Estimated by a model fitted to DFT

Q: What does ML-predicted r2SCAN+rVV10 give for P63/mmc Ti3AlC2(0001) on Im-3m Na(100)?
A: The work of separation is 1.21 J/m².

Task: estimate the ML-predicted r2SCAN+rVV10 result for a Zr (0001)/MoN (10−10) stack (remark: this method has passed no lab check, and failed one on pairs that react).
Answer: work of separation 4.18 J/m²